Properties predicted by machine learning for possibly hypothetical materials (not simulated directly):

Calculations on PaKCs2S4 in P2/m, monoclinic with ML-r2SCAN with spin–orbit coupling yield a r2SCAN band gap with spin-orbit coupling of 1.60 eV. With ML-r2SCAN with spin–orbit coupling, we obtain for InGaAsP in I212121 a r2SCAN band gap with spin-orbit coupling of 0.85 eV. With ML-r2SCAN with spin–orbit coupling, we obtain for Zn7LiNaTe5Se3 in P3m1, trigonal a r2SCAN band gap with spin-orbit coupling of 1.21 eV. Calculations on Na5La5Si4N12 in C2/c with ML-r2SCAN with spin–orbit coupling yield a r2SCAN band gap with spin-orbit coupling of 2.35 eV. Calculations on C13H15IF4P2 in Cc with ML-r2SCAN with spin–orbit coupling yield a r2SCAN band gap with spin-orbit coupling of 3.47 eV. Calculations on In2SnCl4 in C2/m, monoclinic with ML-r2SCAN with spin–orbit coupling yield a r2SCAN band gap with spin-orbit coupling of 1.57 eV. With ML-r2SCAN with spin–orbit coupling, we obtain for SnAlF5 in Immm, orthorhombic a r2SCAN band gap with spin-orbit coupling of 3.96 eV. With ML-r2SCAN with spin–orbit coupling, we obtain for NiBaO2 in P3_121, trigonal a r2SCAN band gap with spin-orbit coupling of 1.16 eV.